Values estimated by a neural network for real and hypothetical materials (not simulated directly).

[ML-r2SCAN] orthorhombic CoGaTi2Mg2 [Pmmm]: bulk modulus K = 81 GPa
[ML-r2SCAN] La4ZnSn [C2/m]: bulk modulus K = 38.6 GPa